Values estimated by a neural network for materials that may not exist (not first-principles results)

When a film of HoTl (110) on cobalt aluminide (111), coincidence cell 3 is calculated with ML-r²SCAN+rVV10 (remark: this method failed a lab check), the separation work is 3.44 J m-2.

We ran ML-r²SCAN+rVV10 on a film of potassium cuprate(III) (110) on hexagonal gallium nitride (10-10) (remark: this method failed a lab check) and found that its separation work is 0.85 J m-2.

We ran ML-r²SCAN+rVV10 on a film of germanium (100) on La2TiO5 (100) (remark: this method failed a lab check) and found that its separation work is 1.30 J m-2.

We ran ML-r²SCAN+rVV10 on a film of Pd7Se2 (10-1) on cobalt monosilicide (110) (remark: this method failed a lab check) and found that its separation work is 3.15 J m-2.

When a film of BST50 (110) [perovskite (100)] on pentavanadium trisilicide (101) is calculated with ML-r²SCAN+rVV10 (remark: this method failed a lab check), the separation work is 2.64 J m-2.

When I-42d AgInSe2(101) on Pm-3m SrTiO3(100) is calculated with ML-r²SCAN+rVV10 (remark: this method failed a lab check), the separation work is 0.63 J m-2.

When a film of monoclinic alumina (100) on chromium antimonide (10-10) is calculated with ML-r²SCAN+rVV10 (remark: this method failed a lab check), the separation work is 0.30 J m-2.

We ran ML-r²SCAN+rVV10 on Fm-3m SrS(100) on R-3m KHoS2(0001) (remark: this method failed a lab check) and found that its separation work is 0.21 J m-2.

We ran ML-r²SCAN+rVV10 on a film of lanthanum gallate (110) on platinum silicide (011) (remark: this method failed a lab check) and found that its separation work is 1.94 J m-2.

We ran ML-r²SCAN+rVV10 on a film of zinc orthostannate (001) [spinel (100)] on lutetium (0001), coincidence cell 2 (remark: this method failed a lab check) and found that its separation work is 4.50 J m-2.

When a film of Ta4AlC3 (0001) on zinc oxide (10-10) is calculated with ML-r²SCAN+rVV10 (remark: this method failed a lab check), the separation work is 2.87 J m-2.

When a film of PrCd (100) on Ir3Ge7 (100) is calculated with ML-r²SCAN+rVV10 (remark: this method failed a lab check), the separation work is 3.08 J m-2.

When a film of strontium telluride (100) on BaMg2Bi2 (10-11) is calculated with ML-r²SCAN+rVV10 (remark: this method failed a lab check), the separation work is 0.65 J m-2.

When a film of rhenium (0001) on SrBi2O4 (100) is calculated with ML-r²SCAN+rVV10 (remark: this method failed a lab check), the separation work is 0.95 J m-2.

We ran ML-r²SCAN+rVV10 on P4/mmm Ba2Nb5O9(001) on P4/mmm FePt(001) (remark: this method failed a lab check) and found that its separation work is 2.26 J m-2.

When a film of gold (111) on lanthanum yttrium oxide (110) is calculated with ML-r²SCAN+rVV10 (remark: this method failed a lab check), the separation work is 0.98 J m-2.

We ran ML-r²SCAN+rVV10 on a film of CuBS2 (110) on monoclinic bismuth vanadate (010) (remark: this method failed a lab check) and found that its separation work is 0.61 J m-2.

We ran ML-r²SCAN+rVV10 on C2/c SrAl4O7(100) on I-42d ZnSiAs2(100) (remark: this method failed a lab check) and found that its separation work is 0.62 J m-2.

We ran ML-r²SCAN+rVV10 on a film of cubic carbon (110) on TaRu (101) (remark: this method failed a lab check) and found that its separation work is 5.26 J m-2.

When a film of dimolybdenum boride (001) on Ba4As2O (001) is calculated with ML-r²SCAN+rVV10 (remark: this method failed a lab check), the separation work is 1.46 J m-2.

When a film of molybdenum disilicide (101) on molybdenum (100) is calculated with ML-r²SCAN+rVV10 (remark: this method failed a lab check), the separation work is 4.65 J m-2.

When a film of germanium (100) on cubic zinc sulfide (110), coincidence cell 2 is calculated with ML-r²SCAN+rVV10 (remark: this method failed a lab check), the separation work is 0.89 J m-2.

When a film of Mg2PN3 (100) on germanium monosulfide (100) is calculated with ML-r²SCAN+rVV10 (remark: this method failed a lab check), the separation work is 0.78 J m-2.

When a film of barium iodide (100) on barium stannate (110) is calculated with ML-r²SCAN+rVV10 (remark: this method failed a lab check), the separation work is 0.99 J m-2.